Estimates for ideal, clean interfaces

{"compound": "Pm-3m KMgF3(110) on Pm-3m SrTiO3(100)", "method": "surrogate r2SCAN+rVV10", "interface separation energy [J m⁻²]": 1}
{"compound": "Pt(001)–N-terminated Ta2N(11−21) (ε-Fe2N type) interface", "method": "surrogate r2SCAN+rVV10", "remark": "this method has passed no lab check, and failed one on pairs that react", "work of interfacial separation per unit area [J m⁻²]": 3.3}
{"compound": "film of tetragonal LaOF(100) on 2H-AgAlO2(10-10)", "method": "surrogate r2SCAN+rVV10", "interface separation energy [J m⁻²]": 0.8}
{"compound": "film of orthorhombic InBr(010) on cubic ZrO2(111)", "method": "surrogate r2SCAN+rVV10", "interface separation energy [J m⁻²]": 0.4}
{"compound": "film of bcc W(111) on tetragonal Nb4O5(201)", "method": "surrogate r2SCAN+rVV10", "interface separation energy [J m⁻²]": 2.8}
{"compound": "film of orthorhombic SrSn(111) on trigonal SnS2(0001)", "method": "surrogate r2SCAN+rVV10", "remark": "this method failed a lab check: work of separation", "interface separation energy [J m⁻²]": 1}
{"compound": "film of cubic La2O3(110) on orthorhombic CaZrO3(001)", "method": "surrogate r2SCAN+rVV10", "interface separation energy [J m⁻²]": 1.6}
{"compound": "film of orthorhombic Nb2C(100) on rhombohedral MgCN2(01-12)", "method": "surrogate r2SCAN+rVV10", "remark": "this method failed a lab check: work of separation", "interface separation energy [J m⁻²]": 1.3}
{"compound": "film of hexagonal Mg(0001) on rhombohedral TlErS2(0001)", "method": "surrogate r2SCAN+rVV10", "remark": "this method failed a lab check: work of separation", "interface separation energy [J m⁻²]": 0.3}
{"compound": "Pb(111)–ScN(001) (rock salt type) interface", "method": "surrogate r2SCAN+rVV10", "remark": "this method failed its lab check", "work of interfacial separation per unit area [J m⁻²]": 0.6}
{"compound": "Fm-3m Ir2P(111) on R-3m CdCl2(0001)", "method": "surrogate r2SCAN+rVV10", "remark": "this method failed a lab check: work of separation", "interface separation energy [J m⁻²]": 0.4}
{"compound": "R-3c Ni3C(01-12) on Pm-3m VTc(100)", "method": "surrogate r2SCAN+rVV10", "interface separation energy [J m⁻²]": 5.4}
{"compound": "film of AuCu3-type TmIn3(100) on orthorhombic Ca3SiO(100)", "method": "surrogate r2SCAN+rVV10", "remark": "this method failed a lab check: work of separation", "interface separation energy [J m⁻²]": 1.4}
{"compound": "film of tetragonal HfH2(101) on tetragonal SrMoO4(112)", "method": "surrogate r2SCAN+rVV10", "remark": "this method failed a lab check: work of separation", "interface separation energy [J m⁻²]": 1.1}
{"compound": "film of tetragonal W2B(001) on C15 NdPt2(100)", "method": "surrogate r2SCAN+rVV10", "interface separation energy [J m⁻²]": 4.6}
{"compound": "film of bcc W(111) on cubic K2Se(110)", "method": "surrogate r2SCAN+rVV10", "remark": "this method failed a lab check: work of separation", "interface separation energy [J m⁻²]": 1.1}